Estimated by a model fitted to DFT

At the surrogate HSE06 level, the Ag_Al-O_i complex in α-Al2O3 (remark: shallow levels aren't counted) shows a ε(+2/+1) above the valence band maximum of 0.22 eV.

At the ML-HSE06 level, one N atom in place of a host O atom as a nearest neighbour of Sc on the Hf sublattice in monoclinic HfO2 (space group P21/c) (remark: shallow levels aren't counted) shows an energy of the +2/+1 transition above the valence band top of 1.68 eV.

According to ML-predicted HSE06, a nearest-neighbor pair of a Co interstitial and Ti substituting for C in diamond (remark: shallow levels aren't counted) has a 0/-1 ionization level above the VBM of 4.47 eV.

At the estimated HSE06 level, the nearest-neighbour pair of Cl at an interstitial site and Ti on the C sublattice in 4H-SiC (remark: shallow levels aren't counted) shows a E(+2/+1) − E_VBM of 0.61 eV.

According to estimated HSE06, manganese replacing a gallium atom paired with phosphorus on the nitrogen site in wurtzite GaN (remark: shallow levels aren't counted) has a +2/+1 level relative to the VBM of 0.47 eV.

According to surrogate HSE06, the Cl_Si-Pt_Si pair in diamond cubic Si (space group Fd-3m) (remark: shallow levels aren't counted) has a transition level for 0/-1 relative to the VBM of 0.97 eV.

At the ML-estimated HSE06 level, interstitial gallium beside a Cu_i interstitial in monoclinic Ga2O3 (remark: shallow levels aren't counted) shows a ε(+5/+4) above the valence band maximum of 1.17 eV.

At the estimated HSE06 level, the V_O-Li_i pair in low quartz (SiO2) (remark: shallow levels aren't counted) shows a transition level above valence band (+1/0) of 5.91 eV.

At the ML-HSE06 level, Nb on Al's site next to Y on Al's site in wurtzite AlN (remark: shallow levels aren't counted) shows a thermodynamic 0/-1 level above the valence band of 5.12 eV.

According to ML-predicted HSE06, the 1NN complex of an interstitial O atom with substitutional Na on the Hf site in Hf0.5Zr0.5O2 in hafnia's polar orthorhombic form, with Hf and Zr in alternate (001) planes (remark: shallow levels aren't counted) has a thermodynamic charge transition level (+1/0) from the valence band of 1.11 eV.

According to ML-estimated HSE06, S on O's site next to Si on Ge's site in quartz-type GeO2 (remark: shallow levels aren't counted) has a +1/0 thermodynamic level (from VBM) of 1.75 eV.

According to estimated HSE06, the 1NN complex of a single Ga atom replacing Zr with substitutional Si on the O site in monoclinic ZrO2 (remark: shallow levels aren't counted) has a -1/-2 ionization level above the VBM of 3.59 eV.

At the surrogate HSE06 level, Se on As's site next to Sn on Ga's site in zinc-blende GaAs (remark: shallow levels aren't counted) shows a transition level above valence band (+2/0) of 1.03 eV.

According to ML-predicted HSE06, a complex of one Ta atom in place of a host Ca atom and an extra F atom between lattice sites at nearest-neighbour separation in CaF2 (space group Fm-3m) (remark: shallow levels aren't counted) has a -1/-2 thermodynamic level (from VBM) of 8.9 eV.

At the estimated HSE06 level, a complex of Mo substituting for B and a Cr atom at an interstitial site in c-BN (remark: shallow levels aren't counted) shows a transition level above valence band (+5/+4) of 0.28 eV.

According to surrogate HSE06, Se on O's site next to interstitial H in cubic CeO2 (remark: shallow levels aren't counted) has a ε(+5/+3) referenced to the valence band edge of 0.78 eV.